Machine-learning estimates, not calculations

{"formula": "P42/mnm Ti2N(110) on Im-3m Na(100)", "xc": "ML-r²SCAN+rVV10", "ideal work of separation [J/m^2]": 1.11}